Estimates from a network trained on simulations for known or invented materials (not first-principles results):

Calculations on I-42d CuGaSe2 (101) with an Immm LiC (011) overlayer with ML-r2SCAN+rVV10 with HSE06 band edges yield a band offset CBM(LiC) − CBM(CuGaSe2) of 1.0 eV.